Estimates, from a fitted model

For each compound: ML-estimated melting temperature T_m [K]; ML-estimated Debye θ [K]; ML-estimated Young's modulus [gigapascals]
K3LaCl6 (potassium lanthanum chloride) = 939 190 20.8
Y26Sb9Ru8 = 1563 230 93
CdBiGe (cadmium bismuth germanide) [#62] = 540 150 44.0
Sn3Tl4Se3S4 = 832 160 34.7
LiTcO4 (lithium technetium oxide) = 721 300 39.5
RbPF6 = 461 200 17.3
intermetallic Gd6Cd7 = 1303 190 63
Cs3EuCl6 (cesium europium chloride) = 968 130 17.2
Fe2S3 (iron sulfide) = 1193 380 95
intermetallic Lu0.3Rb1.7 = 388 64 3.04
TeCl2 = 481 150 21.1
SrAs2 (strontium arsenide) = 1307 240 59
Sn3Cs3BS3N4 = 1003 190 37.6
Sb3Pt = 1195 240 122
NiFe0.02O2 (nickel iron oxide) [#164] = 1212 440 118
Fe0.5Ni0.5Te0.92 (iron nickel telluride) = 1110 220 74
CsAuBr4 = 566 97 12.3
CsAuO2 (cesium gold oxide) = 1049 140 28.6
BiRb2TeSBr7 = 620 120 16.9
Pb3S5 (lead sulfide) = 981 180 47.4
AlTe (aluminum telluride) = 1198 200 37.1
RbCaBr3 (rubidium calcium bromide) = 970 160 23.3
K2Rb3TbTeBr12 = 780 130 15.8
Rb2HfBr6 (rubidium hafnium bromide) = 1055 130 18.2
Cu0.1Pb0.9O1.968 = 1233 280 102
F = 78.0 160 8.9
intermetallic Cs0.78Rb1.22 = 326 48 2.07
NdAsS4 = 1182 260 47.9
Tm3Y2As2P3 = 2392 340 140
K0.15Cs0.85Cl (potassium cesium chloride) = 879 160 22.1
LuCoSn2 [Amm2] = 1440 250 107